Rough figures, taken from calculations and perturbed at random.

What does approximate r²SCAN+rVV10 with HSE06 band edges give for the conduction band offset Ec(Ca4As2O) − Ec(InGaSb2) of tetragonal Ca4As2O(001) on a tetragonal InGaSb2(001) [zincblende (100)] substrate? about 0.94 eV.
The approximate hybrid DFT (HSE06) functional places the metastable (3+/2+) CTL below the CBM for a La–N defect pair (La(Hf)–N(O)) in monoclinic ordered Hf0.5Zr0.5O2 (#7, an ordered alloy) at about 4.4 eV.
In this work, the E_seg (relative to bulk Si0.75Ge0.25) for gallium substituted for germanium or silicon at the interface of Si0.75Ge0.25 grown on Si(001) (1.69×10¹⁴ per cm²) (remark: the alloy is an ordered stand-in) at the approximate hybrid DFT (HSE06) level is about -0.01 eV.
The approximate r²SCAN+rVV10 number for the unrelaxed interfacial cleavage energy of the Cu(110)/GaS monolayer contact is about 1.22 J m-2.
For a N–Sr defect pair (N(O)–Sr(Hf)) in orthorhombic HfO2 (#29) (remark: the host may rearrange around N_O–Sr_Hf(+3)), the approximate PBE0 (3+/2+) CTL above the VBM is about 1.5 eV.
Result for a La–H defect pair (La(Hf)–H(i)) in m-HfO2 (remark: the host may rearrange around La_Hf–H_i(+2)), approximate hybrid DFT (HSE06) level, (2+/+) CTL below the CBM: about 6.05 eV.
We consider Al3Sc(111) deposited on LaScO3(001) (orthorhombic perovskite type), for which the approximate r²SCAN+rVV10 with HSE06 band edges n-type Schottky barrier is 1.9 eV.
The short answer is that the approximate DFT (r2SCAN) binding energy Eb for C(i)^0 + N(i)^0 ⇌ (C(i)-N(i))^0 (energy cost of separating the pair) for interstitial C next to interstitial N in diamond cubic Si (Fd-3m) is about 2.89 eV.
Approximate HSE06 + SOC predicts the change in electron Schottky barrier height for a-Co0.50Si0.50/Si interface model 2 with Sb_Si in plane 3 (site 1, 4 Si in the first shell) to be -0.75 eV.
For a Sb–F defect pair (Sb(Si)–F(i)) in zinc blende Si0.5Ge0.5 (an ordered alloy) (remark: F_i can rearrange into a lower defect), approximate hybrid DFT (HSE06) gives the binding energy Eb for Sb(Si)^+ + F(i)^- ⇌ (Sb(Si)-F(i))^0 (energy cost of separating the pair) as 0.69 eV.
Checked the approximate hybrid DFT (HSE06) Em along [1 0 0] for diffusion of interstitial Pd in ordered ferroelectric Hf0.5Zr0.5O2 (q = 0) and got 1.53 eV.
